compound, space group, method, lowest plasma frequency ω_p [eV]
AlTi₆P₂, #189, ML-r²SCAN, 1.60
Ag₆Ac₃Sr₃O₁₄, #42, ML-r²SCAN, 0.30
Sr2Pt3Ga4Ge, P-4m2, ML-r²SCAN, 2.33
Ta₆C₅, #12, ML-r²SCAN, 3.71
ZnPd₃La₂Ge₄, #115, ML-r²SCAN, 3.24
Mn2FePd, I-4m2, ML-r²SCAN, 3.79
V₆As₂C, #139, ML-r²SCAN, 2.45
SrMg₂Si₆Pt₃, #129, ML-r²SCAN, 2.27
GaCu₆Mn, #187, ML-r²SCAN, 4.19
Co₈TaHf₂Cu, #160, ML-r²SCAN, 2.47
MgTi2Co2, P4/mbm, ML-r²SCAN, 2.41
Sn₂Zn₁₂LuY₄S₄, #8, ML-r²SCAN, 1.50
Pt₂La₂GeSb, #187, ML-r²SCAN, 1.35
MoY₂Si₂, #127, ML-r²SCAN, 2.00
Rh₆CrSc₃Mg₇Y, #1, ML-r²SCAN, 2.05
Al₂AuY₈, #12, ML-r²SCAN, 1.51
Y3MgZr3, Cmcm, ML-r²SCAN, 1.55
Li7Bi3O2, Cmmm, ML-r2SCAN+rVV10, 0.63
Ga₉Al₈Y₃Ge₄, #123, ML-r²SCAN, 3.84
Ni₁₂Mo₃Sb, #123, ML-r²SCAN, 2.01
Zr4SiAg, P4/mmm, ML-r²SCAN, 2.58
NiAuO2, P63/mmc, ML-r²SCAN, 3.59
Pd5SnSb, P4/mmm, ML-r²SCAN, 4.33
Ag2MnGaTe4, I-42m, ML-r2SCAN+rVV10, 2.00